Machine-learning estimates, not calculations

We ran ML-estimated r²SCAN+rVV10 on Fm-3m ScAs(100) on P41212 MgAs4(100) (remark: this method failed a lab check: work of separation) and found that its work of separation is 0.72 J/m².
When Fm-3m Na2Te(111) on P-3m1 SnSe2(0001) is calculated with ML-estimated r²SCAN+rVV10, the work of separation is 0.26 J/m².
We ran ML-estimated r²SCAN+rVV10 on Nb$_5$Te$_4$ (110)/Bi$_2$O$_3$ (010) (remark: this method failed a lab check: work of separation) and found that its work of separation is 0.5 J/m².
When Ti$_3$Al (20-21)/MnSb (10-10) is calculated with ML-estimated r²SCAN+rVV10, the work of separation is 2.66 J/m².
We ran ML-estimated r²SCAN+rVV10 on Os (0001)/LaRu$_2$ (100) and found that its work of separation is 4.12 J/m².
We ran ML-estimated r²SCAN+rVV10 on Hf$_3$Te$_2$ (001)/Ti$_2$GaC (0001) and found that its work of separation is 2.29 J/m².
We ran ML-estimated r²SCAN+rVV10 on Aea2 Si2CN4(100) on P-3m1 BaMg2Sb2(0001) and found that its work of separation is 1.2 J/m².
When Pm-3m YZn(100) on I-43d Sc4C3(100) is calculated with ML-estimated r²SCAN+rVV10 (remark: this method failed a lab check: work of separation), the work of separation is 2.38 J/m².
We ran ML-estimated r²SCAN+rVV10 on Ni$_2$In$_3$ (0001)/NaLuS$_2$ (0001) (remark: this method failed a lab check: work of separation) and found that its work of separation is 0.57 J/m².
We ran ML-estimated r²SCAN+rVV10 on the LaPO$_4$ (010) (monazite structure)–Ni (001) interface (remark: this method failed a lab check: a work of adhesion's change between two substrates) and found that its work of separation is 0.81 J/m².
When V$_3$Ge (100)/ZrTe (10-10) is calculated with ML-estimated r²SCAN+rVV10, the work of separation is 1.47 J/m².
We ran ML-estimated r²SCAN+rVV10 on the TaN-terminated Ta$_2$N (10−11) (ε-Fe2N structure)–Pd (111) interface (remark: this method has passed no lab check, and failed one on pairs that react) and found that its work of separation is 3.74 J/m².